formula; symmetry; method; static dielectric constant
Ca2Mo3O8; C2/m; ML-r2SCAN+U, with HSE06's ε∞; 13.0